# Predictions of a model fitted to DFT for real and hypothetical materials (not calculations)

compound, symmetry, system, theory, remark, result
Ta (110)/Pd2Si (0001) interface, -, -, ML-r²SCAN+rVV10, this method failed a lab check, separation work 3.89 J/m²
"non-crystalline gallium-tellurium-selenium (31 at.% Ga, 48 at.% Te and 21 at.% Se)", -, -, ML-r2SCAN, a learned potential made the glass, static dielectric constant ε0 17.7
monoclinic Fr4MnHg2PdF12, "C2, no. 5", -, "ML-r²SCAN, quasi-harmonic to first order", -, direction-averaged linear expansion coefficient αL(300 K) computed with the r2SCAN functional 20.9 10⁻⁶/K
tetragonal Ca3Cu2O4Cl2, "I4/mmm, no. 139", -, ML-r2SCAN, -, average electron effective mass 1.01 m0
orthorhombic NaInSb3As, "Pnma, no. 62", (001) face, ML-r²SCAN+rVV10, -, E_surf 0.42 J/m²
ZrOS, P213, "As on O's site, in the growth that favours it most", ML-r²SCAN with HSE06 band edges, further charges may be stable, E_form (EF at midgap) 3.29 eV
crystalline Pt3Al on amorphous ZrO2 with 4.5 O/nm² between them, -, -, ML-r2SCAN, a learned potential made the glass, unrelaxed work of separation 3.18 J/m²
orthorhombic Ca3AsP, "Pnma, no. 62", -, ML-r2SCAN, -, direction-averaged coefficient of linear thermal expansion (CLTE) at 300 K 13.2 10⁻⁶/K
"non-crystalline germanium-arsenic-tellurium (5 at.% Ge, 47 at.% As and 48 at.% Te)", -, -, ML-r²SCAN+D3, a learned potential made the glass, ΔEf 0.12 eV per atom
non-crystalline Si15.5Ta12.5Y4.9O61.7N5.4, -, -, an ML model of a learned potential, -, density ρ 4.79 g cm⁻³
rhombohedral Y8AsP3Te4, "R-3m, no. 166", (0001) face, ML-r²SCAN+rVV10, -, work function φ 4.65 eV
amorphous S81Al19 oxynitride with 40% N, -, -, ML-r²SCAN+rVV10, a learned potential made the glass, energy of formation -1.36 eV per atom
crystalline Y3TlC4 on amorphous Al2O3, -, -, ML-r2SCAN, a learned potential made the glass; this method failed a lab check, effective workfunction Φ_eff 3.52 eV
tetragonal ordered Sr3Li6Mg1.5Zn1.5Si5, "P4mm, no. 99", -, ML-r2SCAN, -, modulus of rigidity (G) 37.0 GPa
monoclinic stannic sulfite, "P21/c, no. 14", -, ML-r2SCAN, -, static relative permittivity 7.5
orthorhombic CaAu2(SO4)4, "Fddd, no. 70", -, ML-r2SCAN, -, effective mass of a hole (m*h) 6.6 m0